Estimated by a model fitted to DFT

According to estimated r2SCAN+rVV10, a Sr$_2$ZnN$_2$(001)/tetragonal ZrO$_2$(100) junction has a separation work of 0.98 J m-2.

At the estimated r2SCAN+rVV10 level, an α-W(100)/Yb(100) junction shows a separation work of 2.48 J m-2.